Estimates, from a fitted model

For each compound: ML-estimated θ_D [K]; ML-estimated thermal conductivity k [W/(cm K)]; ML-estimated rigidity [GPa]; ML-estimated Young modulus [GPa]
Mn₀.₈Cu₀.₂PtSi (space group Pnma): 294, 0.073, 58, 152
Pt₂₀Sb₇: 208, 0.031, 49, 131
IrTa₂: 285, 0.12, 100, 282
K₂PGe: 230, 0.016, 11, 27.9
FeV₂Se₄: 266, 0.030, 37, 96
TiCuB: 615, 0.29, 120, 291
SrYGaO₄: 474, 0.031, 63, 160
MnS₀.₂Se₀.₈: 220, 0.025, 16, 43.8
O₄PtZr: 458, 0.13, 90, 233
Sr₂CuTe₀.₄₈W₀.₅₂O₆: 392, 0.021, 58, 150
Hf₀.₉₄V₀.₀₆C: 547, 0.25, 190, 434
Ba₃SnAg₄P₁₃: 280, 0.012, 30, 74
CeNi₄Ge (space group Cmmm): 342, 0.15, 57, 157
Tm₄Si₃S₁₂: 285, 0.017, 27, 70
CoRh2Bi2: 194, 0.11, 38, 106
MoRuS₄: 321, 0.14, 39, 96
LaRu₀.₈Ag₀.₂Si₃: 404, 0.13, 65, 164
Pr₂B₄Ru₅: 326, 0.13, 76, 204
Mn3Sn2Se6 (space group P-31c): 186, 0.016, 19, 45.8
Fe₂CuSe₃: 219, 0.050, 19, 48.7
RbHf₂Si₁₁: 447, 0.15, 68, 162
KSi₃RhSe₂O₁₄: 397, 0.027, 30, 75
Cs₃Nb₂Cl₉: 154, 0.0073, 7.8, 20.0
TaRuGe: 278, 0.050, 90, 231